Predictions of a model fitted to DFT for known or invented materials.

Calculations on LiS2 (Pnnm) with ML-hybrid DFT (HSE06) yield a reflectance below the gap of 0.137.